monoclinic RbSb3Se5 (space group P21/c, no. 14) was studied in ML-r²SCAN, where its ion-clamped dielectric constant equals 9.4.
cubic CaMg3Co2Sb2O12 (space group Pn-3, no. 201) was studied in ML-r²SCAN+U and HSE06, where its ion-clamped dielectric constant equals 4.23.
Ba3In3SbSi2O14 (space group P321) was studied in ML-HSE06, on the structure from r²SCAN+U, where its ion-clamped dielectric constant equals 3.20.
Ba4P2BrF7 (space group P-1) was studied in ML-r²SCAN, where its ion-clamped dielectric constant equals 3.23.